Read every value below as a machine-learned estimate of what the stated method would give, not as a calculation or measurement. Some random noise has been added.

We report the ML-predicted HSE06 hybrid DFT binding energy of the complex (neutral pair from neutral constituents, energy cost of separating the pair) for a bismuth–aluminum defect pair (Bi_F–Al_i) in cubic CaF2 (Fm-3m, no. 225) as 3.81 eV.
As for In on Cu's site next to interstitial Zr in Cu2O (Pn-3m), the E_bind (neutral defects, isolated defects minus complex) with ML-predicted HSE06 hybrid DFT comes out at about 1.5 eV.
For an interstitial Cr atom adjacent to an interstitial W atom (Crᵢ–Wᵢ) in gallium arsenide, the binding energy (positive if they attract) (between neutral defects) at the ML-predicted HSE06 hybrid DFT level of theory is about 1.44 eV.
We consider the Au–Pd complex (Au$_{\mathrm{Ge}}$–Pd$_{\mathrm{Ge}}$) in germanium (Ge), for which the ML-predicted HSE06 hybrid DFT binding energy (positive if they attract) (between neutral defects) is 0.2 eV.
Applied to an extra Zn atom between lattice sites where aluminum meets SiGe(110) (remark: an idealized interface), ML-predicted r2SCAN meta-GGA gives the interface segregation energy (referenced to the dopant inside the semiconductor, negative if the best interface site attracts it) as -2.06 eV.
This section concerns a-Hf0.7Ga0.3O1.85 on SiGe3(001) with As substituting for Si at the interface (remark: an idealized interface; a learned potential made the glass), whose dopant segregation energy (best interface site relative to the semiconductor interior, negative if the interface is preferred) in ML-predicted r2SCAN meta-GGA is -0.4 eV.
The pair binding energy (isolated defects minus complex) for neutral pair from neutral constituents for N_Si–Ti_i in Si, according to ML-predicted HSE06 hybrid DFT, is 2.2 eV.
Applied to the complex formed by a substitutional Br impurity at the Si site and a substitutional B impurity at the Si site in zinc-blende SiGe (F4̄3m, cubic, ordered mixed crystal), ML-predicted HSE06 hybrid DFT gives the binding energy (positive if they attract) (between neutral defects) as about 1.5 eV.
We report the ML-predicted HSE06 hybrid DFT binding energy (positive if they attract) (between neutral defects) for a carbon atom occupying an oxygen lattice site paired with a bromine atom occupying an oxygen lattice site (C_O–Br_O) in monoclinic gallium oxide as about 1.4 eV.
Note that the ML-predicted HSE06 hybrid DFT binding energy of the complex for neutral defects (positive means attraction) for an Au–W defect pair (Au_i–W_Al) in θ-alumina is 0.80 eV.
If ML-predicted r2SCAN meta-GGA is used for the niobium(110)/lithium fluoride (110) (rock salt structure) boundary decorated with 7.5e14 atoms/cm² of O (remark: not checked against measurements), the resulting relaxed work of separation (cost per unit area of detaching the film, with the impurity on the more favourable face) is 0.6 J/m^2.
Method: ML-predicted HSE06 hybrid DFT; property: interstitial detachment energy (cost of moving the added interstitial far from the cluster, all species neutral); structure: the defect in diamond cubic Si (Fd-3m) made by adding an interstitial Mn atom to the dopant-decorated vacancy Zn3V; value: about 2.35 eV.
ML-predicted HSE06 hybrid DFT predicts the association energy (> 0 is attractive) for neutral defects for a N self-interstitial paired with Bi at the N position in zinc-blende boron nitride to be 1.8 eV.
Note on rhodium(001) on hafnium oxide (-111) (baddeleyite structure) with a sheet density of 1.4e15 C atoms per cm² trapped beneath the film (remark: this method failed a lab check: a work of adhesion's change between two substrates): relaxed adhesion energy (work per area to split the interface, minimized over which surface keeps the impurity) with ML-predicted r2SCAN+rVV10 is about 0.4 J/m^2.
ML-predicted HSE06 hybrid DFT | the Pt–Co complex (Ptᵢ–Co_Ge) in α-germanium | association energy for neutral defects (energy released on pairing) | 1.9 eV
ML-predicted HSE06 hybrid DFT predicts the binding energy of the complex (neutral pair from neutral constituents, energy cost of separating the pair) for a defect pair of palladium at an interstitial site and hafnium-site lithium in monoclinic HfO2 to be 6.63 eV.
This section concerns one Co atom adsorbed on the sheet as a nearest neighbour of a single Ge atom replacing Te in monolayer molybdenum ditelluride, whose association energy (energy released on pairing, with all species neutral) in ML-predicted HSE06 hybrid DFT is 1.3 eV.
